Calculated results with some random noise added

monoclinic HfO2, Ca in place of one Hf atom paired with S at an O site | approximate HSE06 | binding energy (positive if they attract) (Ca_Hf(-2) + S_O(+2) → Ca_Hf–S_O(0)): 1.56 eV